# Values estimated by a neural network for real and hypothetical materials

Crystal & Method & Remark & Predicted band gap Eg including band-tail states [eV] \\
\hline
amorphous Si30La29Ti24Ta17 oxide & ML-HSE & a learned potential made the glass & 4.7 \\
amorphous Sb76Ta24 oxide & ML-r²SCAN & a learned potential made the glass & 2.7 \\